None of the values below was calculated or measured; each is a machine-learned estimate of what the named method would yield. Some random noise has been added.

The entry for a substitutional N atom at the junction of ErAs and Si(001) (remark: an idealized interface) records the ML-r²SCAN best-site segregation energy (interface minus semiconductor interior) as -2.3 eV.
Note that the ML-r²SCAN minimum segregation energy (interface minus semiconductor interior, at the most favourable site) for substitutional Mg on the Si site at the plane of contact between PdSn3 and Si(110) (remark: an idealized interface) is -3.3 eV.
Property: energy of segregation (dopant at the optimal interface site minus dopant in the semiconductor); system: one B atom in an interstitial position at the interface between Ta5Si3 and Si(111) (remark: an idealized interface); ML-r²SCAN value: -2.94 eV.
The entry for the Sc_i defect at an interface site in the Mo/Si(001) stack (remark: an idealized interface) records the ML-r²SCAN segregation energy (energy change on moving the dopant from inside the semiconductor to its most stable interface site) as -2.6 eV.
With exchange and correlation described by ML-HSE06, the binding energy (positive if they attract) (between neutral defects) for a complex of a Br substitutional on O and an Y substitutional on Sr in tetragonal strontium titanium oxide is 1.0 eV.
For reference, the ML-r²SCAN film-substrate work of separation (including relaxation, with the impurity remaining on the surface where it is more stable) for Co(0001) on monoclinic tungsten trioxide-type WO3(001) with Cl at an areal density of 2.8 nm^-2 where the two meet (remark: not checked against measurements) is about 0.6 J/m2.
In ML-r²SCAN, the segregation energy (minimum dopant energy over interface sites minus its energy within the semiconductor) associated with interstitial Zr placed at the BaGe-on-Si(111) interface (remark: an idealized interface) is -0.5 eV.
Entry for the Mg-Nb pair (Mg_Hf–Nb_i) in zircon-type HfSiO4: ML-HSE06 association energy (neutral defects, positive means attraction) = about 7.7 eV.
The ML-r²SCAN result for the relaxed film-substrate work of separation of a film of In(101) on B-terminated aluminium diboride-type TaB2(0001) with H at a coverage of 0.38 ML at the interface (remark: not checked against measurements) is about 0.56 J/m2.
Using ML-HSE06, we find that the interstitial-to-cluster binding energy for interstitial Pd bound to a monovacancy with one Ga substituted in its first shell in Ge (remark: all defects neutral) is 2.74 eV.
